Values estimated by a neural network for real and hypothetical materials:

formula  space group  theory  static εr
InLa2NbO6  P21/c, no. 14  ML-r²SCAN and HSE06  40.3
Ag4HgP12  P21/c, no. 14  ML-r²SCAN and r²SCAN+rVV10  14.4
antiperovskite Na3HSe  -  ML-r²SCAN and r²SCAN+rVV10  10.2
MgZrIrAl  F-43m, no. 216  ML-DFT (r2SCAN)  35.1
Gd2Ti2O5Se2  I4/mmm, no. 139  ML-DFT (r2SCAN)  42.4
MgZrN2  P3m1, no. 156  ML-DFT (r2SCAN)  28.9
Cs4K2Zr2TiAs6  P-1, no. 2  ML-r²SCAN and r²SCAN+rVV10  11.8
NaFeV2O7  Cc  ML-r²SCAN+U and HSE06  14.4
Mg2MoO5  P-1, no. 2  ML-PBEsol+U  10.3
ordered Ba0.5Sr0.5NiO3  P-6m2, no. 187  ML-r²SCAN+U+rVV10 and HSE06  15.0
Ag3Mg2SbO6  P3112, no. 151  ML-DFT (r2SCAN)  8.6
ZrO(NO3)2  P-1, no. 2  ML-PBE0  6.43
La2MnV4Ni7O22  C2/c, no. 15  ML-r²SCAN+U and PBEsol+U  14.4
FeTaO4  I41md  ML-r²SCAN+U and HSE06  50.1
Ca3As4  Fdd2, no. 43  ML-r²SCAN and r²SCAN+rVV10  17.6
AgCu2TaSe4  P-42m  ML-r²SCAN and r²SCAN+rVV10  6.39
LiNdTiS4  P4/nmm, no. 129  ML-DFT (r2SCAN)  21.2
LaCrWO6  P-31c, no. 163  ML-r²SCAN+U and HSE06  24.8
KBa3Si5B7O24  P3, no. 143  ML-DFT (r2SCAN)  7.5
ScVO3  Pnma  ML-DFT (r2SCAN)  23.4
Fe2VO5  C2/m, no. 12  ML-r²SCAN+U and HSE06  16.1
CaCo3(As2O7)2  P21/c  ML-r²SCAN+U and HSE06  9.0
Li6O2(O2)  C2/m, no. 12  ML-r²SCAN and HSE06  8.8
Ca7Ta8O27  R3m  ML-DFT (r2SCAN)  62.6